| crystal | symmetry | system | method | result |
|---|---|---|---|---|
| trigonal W2LiS4 | P-3m1 | (0001) face | ML-RPBE | E_ad of H using RPBE 1.00 eV |
| tetragonal CdAg2SiS4 | I-42m | (001) face | an ML model of the study of adsorption in HSE06+D4 (starting from r2SCAN's structures) | ΔE_ads(HCOO) at the HSE06-D4 level 0.06 eV |
| hexagonal Yb3Ge5 | P-62m | (10-11) face | ML-RPBE | E_ad of H using RPBE -0.17 eV |
| monoclinic Y6C3N2 | C2/m | (31-1) face | an ML model of the study of adsorption in HSE06 (starting from r2SCAN's structures) | HSE06 adsorption energy of COOH -2.39 eV |
| Co5SiP2 | I-4m2 | (001) surface | an ML model of the study of adsorption in HSE06 (starting from r2SCAN+rVV10's structures) | E_ads(O) from HSE06 0.31 eV |
| trigonal La5ZrN2 | P3m1 | (0001) face | ML-BEEF-vdW, on RPBE's structures | E_ads(H) from BEEF-vdW -0.90 eV |
| MnIr5 | Cmmm | (100) surface | ML-r²SCAN | ΔE_ads(H2O) at the r²SCAN level -0.67 eV |
| trigonal Bi2Hf4Te2Se | P-3m1 | (10-11) face | ML-BEEF-vdW, on RPBE's structures | E_ads(O) from BEEF-vdW -2.17 eV |
| CaRuO3 | P63/mmc | (10-10) surface | ML-RPBE | E_ad of H using RPBE -0.75 eV |
| orthorhombic V3Tb2Si4 | Pnma | (010) face | ML-RPBE | E_ad of N using RPBE -1.23 eV |
| orthorhombic InTe | Cmcm | (021) face | ML-r²SCAN | adsorption energy E_ads of C at the r2SCAN level 4.64 eV |
| trigonal Co3CuSe6 | P-31m | (0001) face | ML-RPBE | E_ad of O using RPBE 1.88 eV |